Estimated by a model fitted to DFT

CSi in P6<sub>3</sub>mc, interstitial Sc (Sc<sub>i</sub>) diffusion, 4H, q=+3 | surrogate DFT (r2SCAN) | migration barrier 2.21 eV